- SnO [Pbcm], Cl on O's site: ML-HSE06 (remark: further charges may be stable) donor ionization energy (+/0) 0.14 eV
- tetragonal Cu2ZnSiSe4 [I-42m], Rh(Cu): ML-DD-RSH-CAM (remark: further charges may be stable) donor ionization energy (+/0) 1.17 eV
- orthorhombic Tl2HfO5 [Pnma], O(i): ML-r2SCAN with HSE06 band edges (remark: further charges may be stable) donor ionization energy (+/0) 0.65 eV
- trigonal Li14Cd2O9 [P-3], Li(i): ML-HSE06 (remark: further charges may be stable) donor ionization energy (+/0) 0.14 eV
- cubic Na3BiO3 [I-43m], Zr(Bi): ML-DD-RSH-CAM (remark: further charges may be stable) donor ionization energy (+/0) 1.66 eV
- trigonal SrMgO2 [P3121], Sr(Mg): ML-DD-RSH-CAM (remark: further charges may be stable) donor ionization energy (+/0) 4.50 eV
- cubic ScF3 [Pm-3m], Ti(Sc): ML-r2SCAN with HSE06 band edges (remark: further charges may be stable) donor ionization energy (+/0) 3.39 eV
- BaTaF7 [Pa-3], Se on F's site: ML-HSE06 (remark: further charges may be stable) donor ionization energy (+/0) 4.09 eV
- tetragonal Cu2ZnSiTe4 [I-42m], P(Si): ML-HSE06 (remark: further charges may be stable) donor ionization energy (+/0) 0.64 eV
- monoclinic Ge(SO3)2 [P21/c], F(O): ML-r2SCAN with HSE06 band edges (remark: further charges may be stable) donor ionization energy (+/0) 2.63 eV
- Ca2SnSiAs4 [I-4], As vacancy: ML-DD-RSH-CAM (remark: further charges may be stable) donor ionization energy (+/0) 1.15 eV
- tetragonal AgCd2YO4 [I-42m], Ca(Ag): ML-HSE06 (remark: further charges may be stable) donor ionization energy (+/0) 0.03 eV
- monoclinic Mg6Se5Te [C2/m], F(Se): ML-r2SCAN with HSE06 band edges (remark: further charges may be stable) donor ionization energy (+/0) 0.00 eV
- Sr3In2P4 [Pnnm], Sn on In's site: ML-HSE06 (remark: further charges may be stable) donor ionization energy (+/0) 0.02 eV
- orthorhombic MgPdPt2O6 [Cmmm], Cl(O): ML-HSE06 (remark: further charges may be stable) donor ionization energy (+/0) 0.53 eV
- triclinic La4Zr3O12 [P1], Cl(O): ML-HSE06 (remark: further charges may be stable) donor ionization energy (+/0) 1.09 eV